1. ZnGaSn (No. 216): ML-r2SCAN, from the Fermi surface average plasma frequency 9.51 eV
2. BaMnCo3Sn12Pd6 (No. 225): ML-r2SCAN meta-GGA plasma energy 3.30 eV
3. MnMoSn (No. 107): ML-r2SCAN meta-GGA plasma energy 3.38 eV
4. Ru2ZnAs (No. 63): ML-r2SCAN meta-GGA plasma energy 4.45 eV
5. Ba2Pt7Al12 (No. 174): ML-r2SCAN meta-GGA plasma energy 3.42 eV
6. SrPdAg2Ga (I-4m2): ML-r2SCAN meta-GGA plasma energy 5.45 eV
7. Y2Pd4ZnSi3 (P-4m2): ML-r2SCAN meta-GGA plasma energy 4.73 eV
8. YMg11Co (No. 12): ML-r2SCAN meta-GGA plasma energy 3.63 eV
9. La2Fe3Ni (R-3m): ML-r2SCAN meta-GGA plasma energy 2.91 eV
10. MgPd2Au8 (No. 63): ML-r2SCAN meta-GGA plasma energy 6.04 eV
11. YZr2Ta3Ti2Pt9 (No. 216): ML-r2SCAN meta-GGA plasma energy 2.99 eV
12. Sc2Fe3Au (No. 166): ML-r2SCAN meta-GGA plasma energy 3.54 eV